Rough figures, taken from calculations and perturbed at random

1. monoclinic HfO2 (space group P21/c), Ba on Hf's site next to interstitial F: approximate HSE (remark: Ba_Hf–F_i can rearrange into a lower defect; F_i can rearrange into a lower defect) binding energy of the complex (energy released on pairing) for (Ba$_{Hf}$–F$_{i}$)$^{-3}$ from Ba$_{Hf}^{-2}$ + F$_{i}^{-1}$ 0.62 eV
2. bixbyite scandia, diffusion of interstitial W, +6 charge state: approximate r²SCAN (remark: r2SCAN's barrier changed by -1.05 eV from the smaller supercell to the larger, so it may not be converged in the cell's size; In r2SCAN a form with the displaced host atom further from the guest, or the host further rearranged, lies up to 1.3 eV below the lowest compact form) barrier to long-range migration in three dimensions 2.43 eV
3. zinc-blende gallium arsenide, B-for-Ga substitution adjacent to a Be-for-Ga substitution: approximate HSE binding energy of the complex (energy released on pairing) for neutral pair from neutral constituents -0.67 eV
4. cubic boron arsenide, vacant As site adjacent to a H interstitial defect: approximate HSE (remark: v_As–H_i(0) can rearrange into a lower defect; v_As–H_i can rearrange into a lower defect) ε(+1/0) − E$_v$ 0.08 eV
5. GaN (space group P63mc), B migration by the vacancy mechanism, wurtzite, on Ga's site, paired with a vacancy of Ga, charge -3: approximate r²SCAN barrier to long-range migration in three dimensions 2.01 eV
6. ordered zinc-blende In$_{0.5}$Ga$_{0.5}$As, diffusion of interstitial Mn, +2 charge state, unpaired electrons: 5: approximate r²SCAN migration energy in the (0 0 1) plane 0.75 eV
7. zinc-blende aluminum arsenide (space group F-43m), O-for-As substitution adjacent to a Si-for-Al substitution: approximate HSE ε(+2/+1) − E$_v$ 0.36 eV
8. zinc-blende SiGe (space group F-43m), B on Si's site next to interstitial F, an ordered alloy: approximate HSE (remark: B_Si–F_i(0) can rearrange into a lower defect; B_Si–F_i can rearrange into a lower defect; B_Si(-1) can rearrange into a lower defect; F_i can rearrange into a lower defect) binding energy of the complex (energy released on pairing) for Fermi energy at mid-gap 0.28 eV
9. IGZO (space group P2/m), Hf-for-In substitution adjacent to a Mg-for-Zn substitution, an ordered alloy: approximate HSE binding energy of the complex (energy released on pairing) for (Hf$_{In}$–Mg$_{Zn}$)$^{+1}$ from Hf$_{In}^{+1}$ + Mg$_{Zn}^{0}$ 0.04 eV
10. ZnTe (space group F-43m), Zr migration by the interstitial mechanism, zinc-blende, charge +1, unpaired electrons: 3: approximate r²SCAN (remark: The search reached its limit of time before it had tried every likely hop, so a lower path is likelier than usual; If the spin changes on the way, to 1 unpaired electrons, the barrier in r2SCAN could be as low as 1.38 eV) barrier to long-range migration in three dimensions 1.85 eV
11. α-aluminum oxide (space group R-3c), Si-for-Al substitution adjacent to a vacant Al site: approximate HSE (remark: Si_Al–v_Al can rearrange into a lower defect; v_Al can rearrange into a lower defect) binding energy of the complex (energy released on pairing) for (Si$_{Al}$–Va$_{Al}$)$^{-2}$ from Si$_{Al}^{+1}$ + Va$_{Al}^{-3}$ 1.47 eV
12. hafnium silicate (space group I4$_1$/amd), N-for-O substitution adjacent to a vacant O site: approximate HSE binding energy of the complex (energy released on pairing) for (N$_{O}$–Va$_{O}$)$^{-3}$ from N$_{O}^{-1}$ + Va$_{O}^{-2}$ -0.3 eV
13. beta-gallium(III) oxide, Al-for-Ga substitution adjacent to a Ca-for-Ga substitution: approximate HSE binding energy of the complex (energy released on pairing) for neutral pair from neutral constituents 0.34 eV
14. 4H-SiC (space group P63mc), P on C's site next to interstitial O: approximate HSE (remark: P_C–O_i(+1) is lower with its parts further apart) binding energy of the complex (energy released on pairing) for (P$_{C}$–O$_{i}$)$^{+1}$ from P$_{C}^{+1}$ + O$_{i}^{0}$ -0.21 eV
15. ordered Hf$_{0.5}$Zr$_{0.5}$O$_2$ (space group Pc), W-for-Hf substitution adjacent to a H interstitial defect, an ordered alloy: approximate HSE binding energy of the complex (energy released on pairing) for (W$_{Hf}$–H$_{i}$)$^{0}$ from W$_{Hf}^{+1}$ + H$_{i}^{-1}$ 1.23 eV
16. zincite (zinc oxide), Cu-for-Zn substitution adjacent to a vacant O site: approximate HSE ε(+2/+1) − E$_v$ 0.97 eV
17. α-quartz silica, diffusion of interstitial Ga, +1 charge state: approximate r²SCAN energy barrier for migration along [0 0 1] 0.15 eV
18. cubic diamond (carbon), B substitutional adjacent to a S substitutional: approximate HSE binding energy of the complex (energy released on pairing) for neutral pair from neutral constituents 5.25 eV
19. rhombohedral LAO, diffusion of interstitial Pt, +2 charge state: approximate HSE barrier to long-range migration in three dimensions 3.45 eV
20. cubic cadmium telluride, As-for-Te substitution adjacent to a vacant Cd site: approximate HSE (remark: As_Te–v_Cd(+2) can rearrange into a lower defect; the host may rearrange around As_Te–v_Cd(-1); As_Te–v_Cd can rearrange into a lower defect) ε(+2/-1) − E$_v$ 0.61 eV
21. ZrO2 (space group P21/c), Zn migration by the interstitial mechanism, monoclinic, charge 0: approximate r²SCAN migration barrier at least along [0 1 0] 2.83 eV
22. cubic yttria (space group Ia-3), Al-for-Y substitution adjacent to a N-for-O substitution: approximate HSE binding energy of the complex (energy released on pairing) for (Al$_{Y}$–N$_{O}$)$^{+4}$ from Al$_{Y}^{0}$ + N$_{O}^{+4}$ 2.05 eV
23. alpha-quartz GeO2 (space group P3121), Ti on Ge's site: approximate HSE ε(+1/0) − E$_v$ -0.18 eV
24. hexagonal boron nitride, diffusion of interstitial Ga, +1 charge state: approximate r²SCAN migration energy in the (0 0 1) plane 0.21 eV